Estimates, from a fitted model

# ML-estimated θ_D [K]; ML-estimated volume modulus [GPa]; ML-estimated T_m [K]; ML-estimated modulus of elasticity [gigapascals]
Bi0.1PdPb1.9, 156 74 760 59
NbGeW, 383 227 2266 300
Ba0.85Ir2.4Pd1.6As12, 293 116 1392 150
C2FeDy, 459 165 1968 220
Zr5Ge3Sb, 361 123 2352 200
Mn0.703Cu0.04Fe0.247Pd0.01 (Fmmm, orthorhombic), 428 113 1413 180
Bi3Fe5O12, 356 87 1419 110
RbBHI3O10, 237 30.0 702 40
Ag2Sr2ZrS5, 258 59 1452 68
BiCoS, 289 100 1141 130
MnCaSO6, 529 94 1281 130
TaGeS2, 274 85 1434 100
Mo0.59Os1.41, 440 353 2766 500
In3Ni2Yb3, 210 69 1154 79
IrNiHf2Li2Si2, 364 148 1770 210
RbPAg2, 165 28.9 965 34